Crystal & Symmetry & System & Method & Remark & Result \\
\hline
HfO$_2$ with a crystalline Hf$_3$WC$_4$ metal gate & - & - & ML-r2SCAN meta-GGA & a learned potential made the glass; this method failed a lab check & EWF 4.0 eV \\
OsS2 & Pa-3 & (221) surface & ML-r2SCAN meta-GGA & - & valence band maximum below the vacuum level 5.1 eV \\
HgGa$_2$Te$_2$ & P$\bar{6}$m2, No. 187 & - & ML-HSE06 hybrid DFT & - & estimated band-gap energy 1.0 eV \\
Rb$_2$Pd$_3$S$_4$ & Fddd, No. 70 & Pd vacancy defect & ML-r2SCAN+rVV10 with HSE06 band edges & further charges may be stable & transition level ε(0/1-) measured from the VBM 1.1 eV \\
In$_{0.375}$Ga$_{0.625}$As$_{0.5625}$Sb$_{0.4375}$/HgS$_{0.5625}$Se$_{0.1875}$Te$_{0.25}$ on a (001) InP substrate & - & - & ML-HSE06 + spin-orbit coupling & this method failed a lab check & ΔE$_c$ (second layer relative to the first layer) -0.8 eV \\
bilayer Li2WSe4 & - & - & ML-r2SCAN+rVV10 & this method failed a lab check & separation energy per unit area 0.20 J m-2 \\
AlAs0.4375Sb0.5625/Al0.25Ga0.75As0.0625Sb0.9375 on InP(110) & - & - & ML-HSE06 + spin-orbit coupling & this method failed a lab check & ΔE$_v$ (first layer relative to the second layer) -0.7 eV \\
YZnFe$_2$ & Fm$\bar{3}$m, No. 225 & - & ML-r2SCAN meta-GGA & - & average linear thermal expansivity at T = 300 K 17 ppm/K \\
film of Pnma SrSnO$_3$ (010) on Cmce LaOS (201) & - & - & ML-r2SCAN+rVV10 with HSE06 band edges & - & ΔE$_v$ (film relative to the substrate) -2.7 eV \\
film of I4/mcm SrS$_2$ (001) on I$\bar{4}$3m Ca$_4$Al$_6$O$_{13}$ (100) & - & - & ML-r2SCAN+rVV10 with HSE06 band edges & - & ΔE$_v$ (film relative to the substrate) 1.9 eV \\
C$_{16}$H$_{15}$IN$_2$ & P$\bar{1}$, No. 2 & - & ML-r2SCAN+rVV10 & - & electron band mass 6 m₀ \\
Al$_2$O$_3$ with a largely disordered Si metal gate, interfacial oxygen 4.5 nm⁻² & - & - & ML-r2SCAN meta-GGA & a learned potential made the glass & unrelaxed W$_{sep}$ 2.5 J m-2 \\
Ca2RuInN & P4/mmm & - & ML-r2SCAN meta-GGA & - & bulk modulus B 83 GPa \\
film of I4/mmm Sr$_2$ZnN$_2$ (110) on P6$_3$/mmc InGaO$_3$ (10$\bar{1}$0), fit 2 & - & - & ML-r2SCAN+rVV10 with HSE06 band edges & - & ΔE$_v$ (film relative to the substrate) 2.1 eV \\
In0.8125Ga0.1875As0.5625P0.4375/AlAs0.1875Sb0.8125 on GaAs0.1875Sb0.8125(001) & - & - & ML-HSE06 + spin-orbit coupling & this method failed a lab check & ΔE$_v$ (first layer relative to the second layer) -0.2 eV \\
Cs2MoOCl5 & I4mm & - & ML-r2SCAN+U+rVV10 & - & effective mass of a hole (m*$_h$) 10 m₀ \\
CoCu$_3$Mo$_2$ & P4/mmm, No. 123 & - & ML-r2SCAN meta-GGA & - & ħω_p 4.7 eV \\
hexagonal Eu(OH)$_3$ & - & - & ML-HSE06 hybrid DFT & - & electronic dielectric constant 3.1 \\
CrCu$_2$Ag$_3$BiAu$_7$ & P$\bar{3}$1m, No. 162 & (11$\bar{2}$0) facet & ML-r2SCAN meta-GGA & - & work function Φ 4.6 eV \\
K$_2$BaS$_{12}$O$_{12}$ & P2/c, No. 13 & - & ML-r2SCAN meta-GGA & - & effective mass of a hole (m*$_h$) 14 m₀ \\
Pd$_3$Sn in contact with GaAs (110) & - & - & ML-r2SCAN with HSE06 band edges & this method failed a lab check & φ$_{Bn}$ 0.7 eV \\
TiO2-ended BaTiO$_3$ (001)/Ni (111) interface & - & - & ML-r2SCAN+rVV10 with HSE06 band edges & - & φ$_{Bn}$ 0.1 eV \\
Sm$_2$Zn$_3$In$_3$Ag$_2$ & Imm2, No. 44 & - & ML-r2SCAN meta-GGA & - & ρ(300 K) 27 micro-ohm cm \\
GaSbO$_4$ & Cmmm, No. 65 & - & ML-r2SCAN, quasi-harmonic to first order & - & average linear CTE at 300 K (r2SCAN) 5 ppm/K \\
Cs$_2$Ce$_2$PaSe$_6$ & C2/m, No. 12 & - & ML-r2SCAN+rVV10 & - & effective mass of a hole (m*$_h$) 48 m₀ \\
β-Ga$_{1.75}$In$_{0.25}$O$_3$/β-Al$_{1.25}$In$_{0.25}$Ga$_{0.5}$O$_3$ on a (001) β-Al$_{0.5}$Ga$_{1.5}$O$_3$ substrate & - & - & an ML model of a dielectric-dependent hybrid + spin-orbit coupling & this method failed a lab check & ΔE$_v$ (first layer relative to the second layer) 0.2 eV \\
Ti4Sn2AsPd3Pt3 & P3m1 & - & ML-r2SCAN meta-GGA & - & estimated band-gap energy 0.0 eV \\
KBi2V3O9 & P63/mmc & - & ML-HSE06, on the structure from r2SCAN+U & - & electronic dielectric constant 5.6 \\
Al$_2$O$_3$ with a crystalline TaZrC$_2$ metal gate, interfacial oxygen 2 nm⁻² & - & - & ML-r2SCAN meta-GGA & a learned potential made the glass & unrelaxed W$_{sep}$ 3.1 J m-2 \\
SrPd$_2$B$_2$C & I4/mmm, No. 139 & (213) facet & ML-r2SCAN meta-GGA & - & work function Φ 3.4 eV \\
crystalline TaZrC2 on amorphous HfSiO4 with 4.5 O/nm² between them & - & - & ML-r2SCAN meta-GGA & a learned potential made the glass & unrelaxed W$_{sep}$ 1.9 J m-2 \\
Sr$_3$PBr$_3$ & Pm$\bar{3}$m, No. 221 & (100) facet & ML-r2SCAN+rVV10 & - & surface energy per unit area 0.4 J m-2 \\